formula & theory & remark & result \\
\hline
Nb$_3$BiSe$_8$ homobilayer & ML-r2SCAN+rVV10 & this method failed a lab check & ideal work of separation 0.344 J/m^2 \\
Pd(111) in contact with rock salt-type LiCl(001) & ML-r2SCAN+rVV10 with HSE06 band edges & - & electron Schottky barrier 4.34 eV \\